PtGa8Zn2AlSc11 (Pnma) | ML-DFT (r2SCAN) | spectral reflectance R(λ) at 550 nm 55.4 %
PtCu4O5 (P2/m) | ML-DFT (r2SCAN) | spectral reflectance R(λ) at 550 nm 29.8 %
Sc4Ti2Co3Ni6Rh3 (P4/mmm) | ML-DFT (r2SCAN) | spectral reflectance R(λ) at 550 nm 56.7 %
InPtRhZr (Pmm2) | ML-DFT (r2SCAN) | spectral reflectance R(λ) at 550 nm 50.1 %
Au2LaCa (Cm) | ML-DFT (r2SCAN) | spectral reflectance R(λ) at 550 nm 54.8 %
YbMgSc21Si7Ni21 (R-3) | ML-DFT (r2SCAN) | spectral reflectance R(λ) at 550 nm 48.1 %
LaY2HfO4 (P2/m) | ML-DFT (r2SCAN) | spectral reflectance R(λ) at 550 nm 61.7 %
ScY2La3Te3As3 (P422) | ML-r2SCAN+rVV10 | spectral reflectance R(λ) at 550 nm 27.8 %
Ni5CoAl2 (I4/mmm) | ML-DFT (r2SCAN) | spectral reflectance R(λ) at 550 nm 64.0 %
PdNiTe3 (Pm) | ML-DFT (r2SCAN) | spectral reflectance R(λ) at 550 nm 63.2 %
Fe9V12Mn3Si4Ge8 (I-4m2) | ML-DFT (r2SCAN) | spectral reflectance R(λ) at 550 nm 55.0 %
AuPd12Ca3 (P4/mmm) | ML-DFT (r2SCAN) | spectral reflectance R(λ) at 550 nm 52.0 %
CaRh3Si2 (Imma) | ML-DFT (r2SCAN) | spectral reflectance R(λ) at 550 nm 53.1 %
Sc2Y4AsSe (P2/m) | ML-r2SCAN+rVV10 | spectral reflectance R(λ) at 550 nm 39.7 %
Cu3Co3Mg3Hf2 (P3m1) | ML-DFT (r2SCAN) | spectral reflectance R(λ) at 550 nm 55.2 %
Sn2Zr (P21/c) | ML-DFT (r2SCAN) | spectral reflectance R(λ) at 550 nm 54.7 %